Estimates from a network trained on simulations for real and hypothetical materials (not calculations)

We ran ML-r2SCAN on the (20$\bar{2}$5) face of ordered La$_{2}$Al$_{0.5}$Ga$_{0.5}$Ir$_{3}$ (space group R$\bar{3}$m) and found that its vacuum work function is 3.1 eV. We ran ML-r2SCAN+rVV10 on Sb$_{16}$Te$_{3}$ (space group R$\bar{3}$m) and found that its formation enthalpy is 0.0 eV per atom.